Machine-learning estimates, not calculations

Formula; Theory; Remark; W_sep [J/m2]
NaInSe2(10-14) (R-3m) covered by CuAu3(110) (Pm-3m); ML-r2SCAN+rVV10; this method failed a lab check: work of separation; 1.03
Ti2AlN(0001) (P6_3/mmc) covered by Ta2C(0001) (P-3m1); ML-r2SCAN+rVV10; -; 6.14
VB2(10-11) (P6/mmm) covered by IrSi(010) (Pnma); ML-r2SCAN+rVV10; -; 3.26
Im-3m V(110) on P21/m HfSe3(001); ML-r2SCAN+rVV10; this method failed a lab check: work of separation; 2.58
YZn(110) (Pm-3m) covered by Pt2Si(112) (I4/mmm); ML-r2SCAN+rVV10; -; 3.32
NbB(001) (Cmcm) covered by Ag3Sn(021) (Pmmn); ML-r2SCAN+rVV10; -; 2.59
Ti3Al(10-10) (P6_3/mmc) covered by V3Si(100) (Pm-3n); ML-r2SCAN+rVV10; -; 4.62
NaInS2(10-14) (R-3m) covered by Pt3Si(10-1) (C2/m); ML-r2SCAN+rVV10; this method failed a lab check: work of separation; 1.02
YNi2(110) (Fd-3m) covered by Cr2AlC(0001) (P6_3/mmc); ML-r2SCAN+rVV10; -; 4.37
P213 FeSi(110) on C2/m BaBiO3(111); ML-r2SCAN+rVV10; -; 2.83
P6/mmm CoSn(0001) on Fm-3m Cu(110); ML-r2SCAN+rVV10; -; 3.02
RbDyO2(0001) (R-3m) covered by V8N(100) (P4_2/mnm); ML-r2SCAN+rVV10; this method failed a lab check: work of separation; 0.52